Machine-learning estimates:

ML-PBE0 run on RbSrLaF6 in I4mm finished: predicted band gap = 9.57 eV
ML-r²SCAN run on Mo host with Y solute at T = 600 K finished: Gibbs energy of GB segregation = -1.44 eV
ML-r²SCAN with HSE06's shift run on Se-Zr-S-Si glass (17 at.% Zr, 15 at.% S and 9 at.% Si, balance Se) (remark: a learned potential made the glass; this method failed a lab check) finished: predicted optical band gap (Tauc) = 1.76 eV
ML-HSE run on Cd2GeSiAs4 in I-4, Al on Si's site (remark: further charges may be stable) finished: trap level Et − Ev (0/1-) = 0.02 eV
ML-r²SCAN run on FePdIn4 in C2/m finished: plasma frequency ωp = 3.73 eV
ML-r²SCAN run on Sc-Ni glass (28 at.% Ni, balance Sc) (remark: a learned potential made the glass; the modulus is about 15% above a fully relaxed glass's) finished: tensile modulus = 57 GPa
ML-r²SCAN run on Sr4ZnIn12 in Im-3m finished: G = 19.6 GPa
ML-HSE run on C28H34CoN4O12 in P-1 finished: predicted band gap = 3.41 eV
ML-r²SCAN run on Li2Ra3V2O7Br4 in C2/m finished: high-frequency dielectric constant ε∞ = 3.31
ML-HSE run on Cu12Ge5O16 in I23 finished: E_f = -0.98 eV per atom
ML-r²SCAN+rVV10 run on WO3(001) covered by ZrSiSe(001) (remark: this method failed a lab check) finished: interfacial work of separation = 0.31 J m⁻²
ML-RPBE run on Mo3FeNiN(201) surface in P213 finished: Ead of N using RPBE = -1.31 eV
ML-HSE run on CaY2Te4 in Pnma finished: predicted band gap = 1.39 eV
ML-r²SCAN+rVV10 with HSE06 band edges run on CdYCuTe3 in Cmcm, Y antisite on the Cd site (remark: further charges may be stable) finished: trap level Et − Ev (1+/0) = 1.17 eV
ML-r²SCAN run on crystalline CuNi on amorphous SiO2 (remark: a learned potential made the glass; this method failed a lab check) finished: effective work function = 4.65 eV
ML-r²SCAN run on Cs3KCd2H8 in P-3m1 finished: conduction-band effective mass = 0.58 m_0
ML-r²SCAN run on YMn3Al2 in P4/mmm finished: plasma frequency ωp = 3.12 eV
ML-HSE run on Rb3KGa4O8 in P21/c, native Rb interstitial (remark: further charges may be stable) finished: trap level Et − Ev (1+/0) = 4.59 eV
ML-r²SCAN+rVV10 run on AlGeTe3 in R-3 finished: incompressibility = 28.6 GPa
ML-r²SCAN+rVV10 run on Ba6Be3SiSnP7 in P-421m (remark: without LO-TO splitting) finished: maximum zone-center phonon frequency (no LO-TO splitting) = 549 1/cm
ML-r²SCAN+rVV10 run on CrTi2Te6 in P-3m1 finished: predicted band gap = 0.00 eV
ML-HSE run on Te-As-Si-S glass (26 at.% As, 9 at.% Si and 9 at.% S, balance Te) (remark: a learned potential made the glass) finished: predicted energy gap excluding band tails = 1.53 eV
an ML model of the study of a defect (r²SCAN, against HSE06's band edges) run on SrIn2P2 in P63/mmc, H interstitial (remark: further charges may be stable) finished: mid-gap defect formation energy in the most favourable chemical-potential limit = 1.62 eV
ML-r²SCAN+U run on CuMg2O3 in P4/nmm finished: E_f = -2.25 eV per atom